* Na3SI [Pnma]: ML-r2SCAN+rVV10 effective mass (holes) 2.9 m0
* HgZn2Br6 [C2/c]: ML-r2SCAN+rVV10 effective mass (holes) 2.2 m0
* Rb$_{2}$Mn$_{3}$Se$_{4}$ [Ibam, #72]: ML-r2SCAN+rVV10 effective mass (holes) 4 m0
* C15H12N4 [P3221]: ML-r2SCAN+rVV10 effective mass (holes) 8 m0
* Hg$_{2}$SbBrF [C2/m, #12]: ML-r2SCAN+rVV10 effective mass (holes) 0.4 m0
* BAs7O16 [C2/m]: ML-DFT (r2SCAN) effective mass (holes) 2.5 m0
* K$_{3}$Pa$_{2}$Ti$_{2}$SbP$_{4}$O$_{22}$ [P-1, #2]: ML-DFT (r2SCAN) effective mass (holes) 20 m0
* LiAlTlH$_{6}$Rh [C2, #5]: ML-DFT (r2SCAN) effective mass (holes) 0.8 m0
* RbInVBr$_{6}$ [P-31c, #163]: ML-r2SCAN+U+rVV10 effective mass (holes) 25 m0
* C$_{17}$H$_{15}$ClO [P1, #1]: ML-r2SCAN+rVV10, without spin-orbit coupling, averaged at 300 K, over all directions direction-averaged hole mass 10 m0
* K2FeCu4O5 [Cmcm]: ML-r2SCAN+U effective mass (holes) 4 m0
* C16H21ClO [P21]: ML-r2SCAN+rVV10 effective mass (holes) 11 m0
* CaCu$_{2}$V$_{2}$O$_{8}$ [P-1, #2]: ML-r2SCAN+U effective mass (holes) 8 m0
* KGe$_{3}$As$_{3}$ [C2/m, #12]: ML-r2SCAN+rVV10 effective mass (holes) 0.6 m0
* Rb$_{2}$PoBr$_{6}$ [I4/m, #87]: ML-r2SCAN+rVV10 effective mass (holes) 2.0 m0
* MgGa$_{2}$Te$_{4}$ [R-3m, #166]: ML-r2SCAN+rVV10 effective mass (holes) 1.1 m0
* Ba3ZrO5 [I4/mcm]: ML-r2SCAN, averaged at 300 K, over all directions direction-averaged hole mass 1.4 m0
* LiCuS$_{6}$ [P-1, #2]: ML-r2SCAN+rVV10 effective mass (holes) 1.3 m0
* Gd$_{3}$Sc$_{5}$O$_{12}$ [Ia-3d, #230]: ML-DFT (r2SCAN) effective mass (holes) 4 m0
* LiYMgN$_{2}$ [P321, #150]: ML-r2SCAN, averaged at 300 K, over all directions direction-averaged hole mass 1.2 m0
* LiHgSBr [Pmma]: ML-r2SCAN+rVV10 effective mass (holes) 1.4 m0
* NaInMo$_{2}$O$_{8}$ [P-1, #2]: ML-DFT (r2SCAN) effective mass (holes) 7 m0
* Fr$_{4}$ZnAs$_{2}$ [R-3m, #166]: ML-r2SCAN+rVV10 effective mass (holes) 1.3 m0
* CoMnSO$_{6}$ [C2/c, #15]: ML-r2SCAN+U effective mass (holes) 2.6 m0